## HfSiO$_{4}$–crystalline Ni$_{3}$Ir interface
ML-r²SCAN results
remark: a learned potential made the glass
unrelaxed W$_{ad}$: 0.9 J/m2